## Li5AlSi2O8 [Pc, monoclinic], N replacing O, optimal growth conditions for forming the defect
ML-r2SCAN with HSE06 band edges results
remark: further charges may be stable
formation energy with Fermi level in mid gap: 1.79 eV